Machine-learning estimates, not calculations

Crystal  Symmetry  Case  Functional  Equilibrium binding energy at the host's own trapped hole's level [eV]
monoclinic HfO2  P21/c  Li on Hf's site next to interstitial Hf  ML-HSE06  1.24